Approximate values: calculated results with some random noise added.

For a system consisting of the N_O–Zn_In center in bixbyite In₂O₃, the approximate DFT-HSE06 (+/2+) charge transition level above the VBM is about 1.9 eV.
For an amorphous Ti₀.₆₂(Si,Ge)0.38 contact to Si₀.₅Ge₀.₅ with Sb substituting for Si in the film (site 1 of sample 3, neighbours: 4 Ti, 3 Ge), we find the approximate r²SCAN (VASP, unrelaxed) segregation energy with respect to a bulk site to be about -0.9 eV.
The short answer is that the approximate DFT-HSE06 barrier to migration in the [0 0 1] direction for Ga hopping between interstitial positions in Hf1 O4 Si1 (I4₁/amd, no. 141, zircon-type, charge state +3) is about 0.01 eV.
Modelling Al hopping between interstitial positions in O3 Sc2 (Ia3̄, no. 206, bixbyite, charge state +3) with approximate DFT-r2SCAN, one finds that the ΔE_m for 3D migration is about 1.39 eV.
The short answer is that the approximate DFT-r2SCAN metastable (0/+) charge transition level above the VBM for the Ge_Y–Hf_Y center in C-type Y₂O₃ is about 2.05 eV.
Approximate HSE06+SOC puts the valence band offset ΔE_v (positive if lower in Zn₀.₃₁₂₅Mg₀.₆₈₇₅Se) for the Hg₀.₅Zn₀.₂₅Mg₀.₂₅Se–Zn₀.₃₁₂₅Mg₀.₆₈₇₅Se heterointerface grown on InP(110) at 0.66 eV.
For Mg in place of Ga or In at the interface of In0.25Ga0.75As on GaAs(001) (1.56×10¹⁴ per cm²), we find the approximate DFT-r2SCAN site energy when replacing gallium in the interior of GaAs, with the main interface site taken as zero to be 0.2 eV.
Going by approximate DFT-HSE06, the (0/+) charge transition level below the CBM for the La_Hf–Mg_Hf center in polar orthorhombic HfO₂ (Pca2₁, no. 29) (remark: the host may rearrange around La_Hf–Mg_Hf(+1)) should be about 5.79 eV.
For interfacial Na_i in Si₀.₅Ge₀.₅/Ge(001) (1.55×10¹⁴ per cm²) (remark: the alloy is an ordered stand-in), the approximate DFT-HSE06 interfacial segregation energy (Ge bulk reference) is -0.04 eV.
For Si-site Sb at the junction of amorphous Co₀.₅₀Si₀.₅₀ with Si (sample no. 2, layer 2, site no. 4, local environment: 1 Co, 4 Si), approximate r²SCAN (VASP, relaxed) gives the segregation energy with respect to a bulk site as -1.00 eV.
Approximate r²SCAN with HSE06 band edges | ScSi on Si(111), with segregated Sn (remark: this method failed its lab check) | hole Schottky barrier | about 0.73 eV
Estimated interfacial segregation energy (Si bulk reference) for Sb replacing Ge or Si at the interface between Si₀.₇₅Ge₀.₂₅ and the Si(001) substrate (0.84×10¹⁴ per cm²) (remark: the alloy is an ordered stand-in) (approximate DFT-r2SCAN): 0.00 eV.
Evaluating the conduction band offset ΔE_c (positive if lower in PbI₂) for the 2D heterostructure WSTe/PbI₂ with approximate r²SCAN+rVV10 with HSE06 band edges gives 1.23 eV.
The interfacial segregation energy (Si bulk reference) for In replacing Ge or Si at the interface between Si₀.₅Ge₀.₅ and the Si(001) substrate (1.69×10¹⁴ per cm²) (remark: the alloy is an ordered stand-in), according to approximate DFT-r2SCAN, is about -0.30 eV.
In this work, the binding energy (neutral pair from neutral constituents, energy cost of separating the pair) for the Mg_B–N_B center in h-BN at the approximate DFT-HSE06 level is about 2.32 eV.
